compound	space group	case	functional	formation energy [eV]
ZrTiO$_{4}$	Cmmm	neutral vacant O site (Va$_{O}$), O-rich growth conditions	ML-r2SCAN	5.78
Ba$_{4}$GeSe$_{2}$	I-42d	neutral vacant Se site (Va$_{Se}$), Se-rich growth conditions	ML-r2SCAN	4.93
CuAsSe	Pmn2$_{1}$	neutral vacant Se site (Va$_{Se}$), Se-rich growth conditions	ML-r2SCAN	1.57
PaIrAl2	P21/m	neutral Al vacancy, Al-rich	ML-r2SCAN	2.04
PF$_{3}$	P2$_{1}$3	neutral vacant F site (Va$_{F}$), F-rich growth conditions	ML-r2SCAN	4.52
Cs5Dy2Zn5As3S15	Cmcm	neutral S vacancy, S-rich	ML-r2SCAN+rVV10	1.97
Ca$_{2}$ScUS$_{6}$	P2$_{1}$/c	neutral vacant S site (Va$_{S}$), S-rich growth conditions	ML-r2SCAN+rVV10	3.31
SrSi$_{4}$O$_{9}$	P-6c2	neutral vacant Si site (Va$_{Si}$), Si-rich growth conditions	ML-r2SCAN	12.85
CaHfO	P4/nmm	neutral vacant O site (Va$_{O}$), O-rich growth conditions	ML-r2SCAN	6.71
GaTaO$_{4}$	P2/c	neutral vacant O site (Va$_{O}$), O-rich growth conditions	ML-r2SCAN	5.60
YbMoC	I4/mmm	neutral vacant C site (Va$_{C}$), C-rich growth conditions	ML-r2SCAN	1.94
BaTmCo$_{4}$O$_{7}$	P1	neutral vacant O site (Va$_{O}$), O-rich growth conditions	ML-r2SCAN+U	3.48
Co$_{3}$Au$_{5}$	Cmmm	neutral vacant Co site (Va$_{Co}$), Co-rich growth conditions	ML-r2SCAN	0.43
BeY$_{2}$Te$_{4}$	P2/m	neutral vacant Te site (Va$_{Te}$), Te-rich growth conditions	ML-r2SCAN+rVV10	3.28
CaY$_{5}$In$_{3}$	P6$_{3}$/mcm	neutral vacant Ca site (Va$_{Ca}$), Ca-rich growth conditions	ML-r2SCAN	1.23
Al$_{3}$Si	P2/c	neutral vacant Si site (Va$_{Si}$), Si-rich growth conditions	ML-r2SCAN	0.60
TiMg$_{2}$B	P2$_{1}$/c	neutral vacant Ti site (Va$_{Ti}$), Ti-rich growth conditions	ML-r2SCAN	3.24
Th$_{2}$N$_{2}$Se	P-3m1	neutral vacant N site (Va$_{N}$), N-rich growth conditions	ML-r2SCAN	4.02
Co$_{3}$PtN	Pm-3m	neutral vacant Pt site (Va$_{Pt}$), Pt-rich growth conditions	ML-r2SCAN	1.69
HfAs$_{2}$O$_{7}$	Pa-3	neutral vacant O site (Va$_{O}$), O-rich growth conditions	ML-r2SCAN	2.50
RhIn$_{13}$	C2/m	neutral vacant In site (Va$_{In}$), In-rich growth conditions	ML-r2SCAN	0.23
Th$_{4}$Tc$_{7}$Sn$_{6}$	Im-3m	neutral vacant Tc site (Va$_{Tc}$), Tc-rich growth conditions	ML-r2SCAN+rVV10	0.65
Gd2H6ClCuN7	P21/c	neutral Gd vacancy, Gd-rich	ML-r2SCAN+rVV10	8.94
KAc2TaO6	P21/c	neutral O vacancy, O-rich	ML-r2SCAN	6.63
Bi$_{4}$Y$_{9}$O$_{18}$	P-1	neutral vacant O site (Va$_{O}$), O-rich growth conditions	ML-PBEsol	4.23
Ru3Nb5O16	P-421m	neutral O vacancy, O-rich	ML-r2SCAN	4.24
Fe$_{2}$TiO$_{4}$	P4$_{3}$22	neutral vacant O site (Va$_{O}$), O-rich growth conditions	ML-r2SCAN+U	5.38
Fe$_{6}$Co$_{3}$Cu$_{12}$Ag$_{2}$Pt$_{18}$	P4/mmm	neutral vacant Pt site (Va$_{Pt}$), Pt-rich growth conditions	ML-r2SCAN	1.38
Ba3SrO4	R-3m	neutral O vacancy, O-rich	ML-r2SCAN	6.13
CaY2Se4	Pnma	neutral Y vacancy, Y-rich	ML-r2SCAN	8.52
K$_{11}$Zr$_{26}$N$_{39}$	P-1	neutral vacant Zr site (Va$_{Zr}$), Zr-rich growth conditions	ML-r2SCAN	7.40
Rb$_{2}$ReCl$_{4}$F$_{2}$	C2/m	neutral vacant Cl site (Va$_{Cl}$), Cl-rich growth conditions	ML-r2SCAN+rVV10	3.14